Rb<sub>2</sub>ScGaCl<sub>6</sub> in R-3 by ML-r2SCAN+rVV10 -> distance to the next conduction band 0.06 eV
potassium tetraiodozincate (K<sub>2</sub>ZnI<sub>4</sub>) in I4/mmm by ML-r2SCAN+rVV10 shifted to the HSE06 gap -> refractive index at 589 nm (along c) 1.96